Machine-learning estimates, not calculations

We ran ML-r2SCAN+rVV10 on an Im-3m Fe(110)/Fd-3m MgIn2S4(100) junction (remark: this method failed a lab check: work of separation) and found that its work of separation is 1.85 J/m².
When a Pnma ZrGe(110)/I4/mmm HfH2(101) junction is calculated with ML-r2SCAN+rVV10, the work of separation is 1.86 J/m².
We ran ML-r2SCAN+rVV10 on Cu3Au(111) on an α-cristobalite-type SiO2(001) substrate (remark: this method failed a lab check: a work of adhesion's change between two substrates) and found that its work of separation is 1.54 J/m².
When a Cmcm ScSi(001)/P-6m2 NbN(10-11) junction is calculated with ML-r2SCAN+rVV10, the work of separation is 2.63 J/m².
When Im-3m V(110) on I-42d AgGaSe2(101) is calculated with ML-r2SCAN+rVV10 (remark: this method failed a lab check: work of separation), the work of separation is 2.53 J/m².
We ran ML-r2SCAN+rVV10 on Fm-3m SrF2(110) on I4/mcm KN3(112) and found that its work of separation is 0.61 J/m².
We ran ML-r2SCAN+rVV10 on a Fdd2 PdF4(010)/Cmc2_1 Si2N2O(110) junction and found that its work of separation is 2.5 J/m².
When Pm-3m RuAl(110) on I4/mcm Hf2Si(211) is calculated with ML-r2SCAN+rVV10, the work of separation is 4.33 J/m².
When a P6_3/mmc V2AlC(0001)/Fm-3m K2Se(111) junction is calculated with ML-r2SCAN+rVV10 (remark: this method failed a lab check: work of separation), the work of separation is 0.42 J/m².
When Sb(0001) on a LiF(001) substrate is calculated with ML-r2SCAN+rVV10 (remark: this method failed a lab check: a work of adhesion's change between two substrates), the work of separation is 0.24 J/m².
We ran ML-r2SCAN+rVV10 on a Fm-3m Pb(111)/Fm-3m Fe3Al(111) junction and found that its work of separation is 2.17 J/m².
When a P6/mmm LaGa2(10-12)/Pm-3m YPt3(100) junction is calculated with ML-r2SCAN+rVV10, the work of separation is 3.62 J/m².